Properties predicted by machine learning (not simulated directly):

ML-r²SCAN with HSE06 band edges gives NbZn3 on AlP(110) (remark: this method failed a lab check) a Φ_Bn of 0.71 eV. ML-r²SCAN with HSE06 band edges gives CoSn2 on a Ge(110) substrate (remark: this method failed a lab check) a Φ_Bn of 0.64 eV. ML-r²SCAN with HSE06 band edges gives LaPd5 on a diamond(001) substrate (remark: this method failed a lab check) a Φ_Bn of 4.22 eV. ML-r²SCAN with HSE06 band edges gives BeCu on a ZnSe(001) substrate (remark: this method failed a lab check) a Φ_Bn of 1.02 eV. ML-r²SCAN with HSE06 band edges gives YRh on a 3C-SiC(001) substrate (remark: this method failed a lab check) a Φ_Bn of 0.52 eV. ML-r²SCAN with HSE06 band edges predicts that Ti5Sn3 on a Ge(111) substrate (remark: this method failed a lab check) has a Φ_Bn of 0.57 eV. ML-r²SCAN with HSE06 band edges predicts that ZrPt3 on a 6H-SiC(000-1) substrate (remark: this method failed a lab check) has a Φ_Bn of 0.87 eV. ML-r²SCAN with HSE06 band edges gives ScSi on a ZnO(0001) substrate (remark: this method failed a lab check) a Φ_Bn of -0.59 eV. ML-r²SCAN with HSE06 band edges predicts that CuS2 on a 3C-SiC(110) substrate (remark: this method failed a lab check) has a Φ_Bn of 0.07 eV. ML-r²SCAN with HSE06 band edges gives CoZn13 on an In2AsP(001) substrate (remark: this method failed a lab check) a Φ_Bn of -0.01 eV. ML-r²SCAN with HSE06 band edges gives Nb3Ga2 on c-BN(110) (remark: this method failed a lab check) a Φ_Bn of 2.99 eV. ML-r²SCAN with HSE06 band edges predicts that ScSn2 on ZnO(0001) (remark: this method failed a lab check) has a Φ_Bn of -0.60 eV.